Estimates, from a fitted model

For each compound: ML-estimated bandgap [electron-volts]; ML-estimated heat of formation [eV per atom]
hexagonal BaKSiO3F (P-6m2): 6.66 -3.24
Cs4Li2H18NiI1.8Cl0.2O20: 3.47 -1.11
ZnHg3(OCl2)2: 2.79 -0.94
Ge1.41Sn0.59Sb2Te5: 0.45 -0.20
C3H10P0.96As0.04I: 4.66 -0.16
NiPrCs3O4: 2.12 -1.99
RhBr3: 1.50 -0.59
WSr2O4: 0.63 -2.79
Tl0.25Cu0.75HgAsS3: 1.66 -0.25
TmCsSe3: 1.70 -1.56
K3Sb2Br9: 2.48 -1.23
HgSe0.2S0.8: 0.89 -0.23
Be0.41Zn0.59O: 4.65 -2.33
RbNa2Sb0.5P0.5: 0.98 -0.48
Cu0.9Zn0.1H6C2O7: 3.64 -1.09
Sr2K0.02Ag1.98HfO5: 3.05 -2.47
Rb2Ag4S2.25Se0.75: 1.22 -0.61
Sr3SbN0.97S0.03: 1.15 -1.10
CF3: 8.60 -1.71
Cd2VSbO6: 2.61 -1.79
B0.85Al0.15As: 1.78 -0.17
LaSmBaTe4: 1.37 -1.80
Ca3Y2(PS4)4: 3.06 -1.29
PdSe0.3O0.7S: 1.26 -0.45
orthorhombic Ti2Se5 (Pbcn): 0.22 -1.08
triclinic In2SrSiSe6 (P1): 2.34 -0.98
cubic Ca0.8Mg0.2F2 (Fm-3m): 11.15 -4.17
TiCo0.99Cr0.01Sb: 0.96 -0.66
Rh2Se3: 0.53 -0.46
Ca6HfS4O4: 3.76 -2.91
Ag1.8S: 1.05 -0.10
CaPbCl6: 3.08 -1.54